These calculated values have been blurred a little, so none is exact

Q: What does approximate HSE06 give for the Hf_La-V_La complex in hexagonal La2O3 (space group P-3m1) (remark: a level of Hf_La(0) may be missing; the host may rearrange around v_La(0))?
A: The neutral binding energy is 4.86 eV.

Task: estimate the approximate r2SCAN result for the interstitial Pt atom carrying total charge 0 in LaAlO3 (rhombohedral).
Answer: migration barrier (in all three dimensions) 0.77 eV

Task: estimate the approximate HSE06 result for a Sb atom occupying a Si site paired with Zn at a Si site in diamond cubic Si (space group Fd-3m).
Answer: binding energy of the -1 complex 1.37 eV

Q: What does approximate HSE06 give for the Lu_Hf-Mg_Hf complex in m-HfO2 (remark: the host may rearrange around Lu_Hf–Mg_Hf(0))?
A: The binding energy with pair and constituents neutral is 1.29 eV.

Task: estimate the approximate r2SCAN result for N(i) in the +3 charge state in HfSiO4 (zircon-type).
Answer: migration barrier (in all three dimensions) 2.21 eV

Q: What does approximate r2SCAN give for migration of interstitial B in Si3N4 (space group P63/m) (β-phase, charge +1)?
A: The hopping barrier for long-range diffusion (along [0 0 1]) is 1.05 eV.

Q: What does approximate HSE06 give for a nearest-neighbor pair of a vacant oxygen site and an yttrium atom occupying a titanium site in anatase TiO2 (remark: Y_Ti–v_O(+1) is lower with its parts further apart)?
A: The binding energy (positive if they attract) (Fermi level at mid-gap) is -0.33 eV.

Task: estimate the approximate r2SCAN result for interstitial Ta atoms, q = +2 in BN (space group F-43m) (zinc-blende, unpaired electrons: 1).
Answer: rate-limiting migration barrier (in all three dimensions) 2.46 eV

Q: What does approximate HSE06 give for C at a site normally held by S in the first coordination shell of substitutional O on the S site in bulk 2H-MoS2 (remark: C_S–O_S(0) has its parts in two layers)?
A: The neutral binding energy is -0.04 eV.

Q: What does approximate HSE06 give for the C_O-C_O complex in α-quartz SiO2 (remark: C_O–C_O(-2) has rearranged away from the named sites)?
A: The transition level above valence band (-1/-2) is 7.22 eV.

Task: estimate the approximate HSE06 result for the nearest-neighbour configuration of one Y atom in place of a host Zr atom and substitutional Y on the Hf site in HfZrO4 (space group Pc) (an ordered alloy).
Answer: transition level above valence band (0/-2) 1.3 eV

Task: estimate the approximate r2SCAN result for interstitial Zr atoms [+2] in InGaAs2 (ordered zinc-blende).
Answer: migration enthalpy (within the (0 0 1) plane) 0.95 eV

Task: estimate the approximate HSE06 result for S on As's site next to a vacancy of As in zinc-blende GaAs (remark: the host may rearrange around S_As–v_As(0); S_As–v_As can rearrange into a lower defect; v_As can rearrange into a lower defect).
Answer: pair binding energy for a Fermi level at mid-gap 0.47 eV

Task: estimate the approximate HSE06 result for N on O's site next to a vacancy of O in cubic Sc2O3.
Answer: binding energy of the pair in charge state +1 0.93 eV

Task: estimate the approximate HSE06 result for Na atom at an interstitial site, q = +1 in GaP (zinc-blende).
Answer: migration barrier (in all three dimensions) 0.52 eV

Task: estimate the approximate HSE06 result for a nearest-neighbor pair of substitutional Cu on the Zn sublattice and Cl on the O site in wurtzite ZnO.
Answer: binding energy associated with Cl_O(+1) + Cu_Zn(0) + e⁻ → Cl_O–Cu_Zn(0) 0.78 eV